amorphous Sm0.8Ca0.2O1.4 on GaN by ML-r2SCAN with hybrid band edges (remark: a learned potential made the glass; this method failed a lab check; 4f levels left out) => conduction band offset (barrier for electrons) 1.22 eV
SiGe covered by a-InTaO4 by ML-r2SCAN with hybrid band edges (remark: a learned potential made the glass; this method failed a lab check) => conduction band offset (barrier for electrons) 0.42 eV